Estimated by a model fitted to DFT

{"formula": "Si(100)/BaWO₄(001) interface", "xc": "ML-r2SCAN+rVV10", "work of separation [J/m²]": 0.82}